Surrogate-model predictions for real and hypothetical materials (not first-principles results)

Calculations on the (01-12) surface of ZnCN2 (R-3m) with ML-r²SCAN+rVV10 yield an ionization energy of 5.43 eV.
With ML-r²SCAN, we obtain for a (101)-oriented surface of CrGaTe3 (P2_1/m, No. 11) an ionization energy of 5.13 eV.
With ML-r²SCAN, we obtain for KHSO4·H2O (Cc, No. 9) an electronic permittivity of 2.17.
Calculations on glassy C84H9Si7 (mass density 2.775 g cm⁻³) with ML-r²SCAN+rVV10 (remark: a learned potential made the glass) yield a formation energy of 0.54 eV/atom.
With ML-r²SCAN, we obtain for a single platinum impurity atom in face-centered cubic Pd a heat of solution from its element of -0.10 eV.
Calculations on BaCaZn5 (I-42d, No. 122) with ML-r²SCAN+rVV10 yield an estimated band gap of 0.00 eV.
With ML-r²SCAN+rVV10, we obtain for Bi4MnSe7 (C2/m, No. 12) a mean electron mass of 0.211 m_e.
With ML-RPBE, we obtain for a (0001)-oriented surface of MgSe2Sn (R-3m, No. 166) an adsorption energy of H by RPBE of 1.21 eV.
With ML-r²SCAN+U, we obtain for SrIn2ZnF8 (P-1) an estimated band gap of 2.98 eV.
With ML-r²SCAN, we obtain for glassy (SnO2)0.762(Al2O3)0.19(ZnO)0.048 (remark: a learned potential made the glass) a static dielectric constant of 13.0.
With ML-r²SCAN+U, we obtain for C2FeK2O9W (P1, No. 1) a shear modulus of 22.9 GPa.
With ML-r²SCAN, we obtain for a neutral vacancy on the S sublattice (V(S)) in AgAl4GaS8 (F-43m, No. 216) (S-rich growth conditions) a defect formation energy of 2.22 eV.
Calculations on a NbCrN/AlGaN2 (000-1) Schottky junction with ML-r²SCAN yield an interface energy of -0.24 J/m².
With ML-r²SCAN, we obtain for a-ZrO2 with a crystalline Nb3HfN4 metal gate, with 2 interfacial O atoms per nm² (remark: a learned potential made the glass) a unrelaxed work of separation of 4.14 J/m².
Calculations on Mn4Fe2Te9Se3 (P-1) with ML-r²SCAN+rVV10 yield a plasma frequency of 2.21 eV.
Calculations on Y11ThNb3TcO28 (P2) with ML-PBE0 yield an energy of formation of -3.44 eV/atom.